Ba12Cu3P4Pd (space group R3) / ML-r2SCAN (remark: without LO-TO splitting) / highest Γ-point phonon frequency: 205 cm⁻¹
V5Ag2Bi2Te6Se2 (space group R3m) / ML-r2SCAN (remark: without LO-TO splitting) / highest Γ-point phonon frequency: 273 cm⁻¹
monoclinic EuSnF₇ (space group P2₁) / ML-r2SCAN (remark: without LO-TO splitting) / highest Γ-point phonon frequency: 623 cm⁻¹
Pb2PuTiO6 (space group P4mm) / ML-r2SCAN (remark: without LO-TO splitting) / highest Γ-point phonon frequency: 741 cm⁻¹
Dy2Mg3Mn2Te4S4 (space group P-4m2) / ML-HSEsol (remark: without LO-TO splitting) / highest Γ-point phonon frequency: 355 cm⁻¹
orthorhombic CsTlP₂S₆ (space group Pmmn) / ML-r2SCAN+rVV10 (remark: without LO-TO splitting) / highest Γ-point phonon frequency: 647 cm⁻¹
LiBiO2 (space group P3m1) / ML-r2SCAN (remark: without LO-TO splitting) / highest Γ-point phonon frequency: 570 cm⁻¹
monoclinic ZnSnSiO₅ (space group C2/c) / ML-r2SCAN (remark: without LO-TO splitting) / highest Γ-point phonon frequency: 990 cm⁻¹
CuFeSc2O6 (space group Pbam) / ML-r2SCAN+U (remark: without LO-TO splitting) / highest Γ-point phonon frequency: 662 cm⁻¹
monoclinic TiNO₄ (space group Cm) / ML-r2SCAN+U (remark: without LO-TO splitting) / highest Γ-point phonon frequency: 1518 cm⁻¹
rhombohedral ZnIn₄Te₃ (space group R3m) / ML-r2SCAN+rVV10 (remark: without LO-TO splitting) / highest Γ-point phonon frequency: 170 cm⁻¹
orthorhombic Na₂SnO₃ (space group Pnma) / ML-r2SCAN (remark: without LO-TO splitting) / highest Γ-point phonon frequency: 678 cm⁻¹
SrMgS2 (space group P21/c) / ML-r2SCAN+rVV10 (remark: without LO-TO splitting) / highest Γ-point phonon frequency: 388 cm⁻¹
CdF2 (space group P42/mnm) / ML-r2SCAN+U (remark: without LO-TO splitting) / highest Γ-point phonon frequency: 454 cm⁻¹
triclinic Ba₂CoNpO₆ (space group P-1) / ML-r2SCAN+U (remark: without LO-TO splitting) / highest Γ-point phonon frequency: 715 cm⁻¹
ZnP2 (space group P41212) / ML-r2SCANh (remark: without LO-TO splitting) / highest Γ-point phonon frequency: 489 cm⁻¹
hexagonal LiSc₅In₃ (space group P6₃/mcm) / ML-r2SCAN (remark: without LO-TO splitting) / highest Γ-point phonon frequency: 318 cm⁻¹
orthorhombic TaOF₃ (space group Aem2) / ML-r2SCAN+rVV10 (remark: without LO-TO splitting) / highest Γ-point phonon frequency: 926 cm⁻¹
monoclinic La₄Np₃Cr₆S₁₅ (space group C2/m) / ML-r2SCAN (remark: without LO-TO splitting) / highest Γ-point phonon frequency: 343 cm⁻¹
Sr9B8O7N12 (space group Pm) / ML-r2SCAN+rVV10 (remark: without LO-TO splitting) / highest Γ-point phonon frequency: 1893 cm⁻¹
orthorhombic DyFeSi (space group Pnma) / ML-r2SCAN (remark: without LO-TO splitting) / highest Γ-point phonon frequency: 326 cm⁻¹
orthorhombic Br₂N₃O₅ (space group Fdd2) / ML-HSE06 (remark: without LO-TO splitting) / highest Γ-point phonon frequency: 1720 cm⁻¹
triclinic Sn₂Cu₂FeF₁₂ (space group P-1) / ML-r2SCAN (remark: without LO-TO splitting) / highest Γ-point phonon frequency: 534 cm⁻¹
orthorhombic MgBeMo₂O₈ (space group Cmcm) / ML-r2SCAN (remark: without LO-TO splitting) / highest Γ-point phonon frequency: 1051 cm⁻¹